Surrogate-model predictions

A nitrogen-for-oxygen substitution adjacent to potassium in an interstitial position in baddeleyite-type HfO2 was studied in surrogate HSE06 (remark: shallow levels aren't counted), where its charge-state transition level (+6/+5) referenced to the VBM equals 0.43 eV.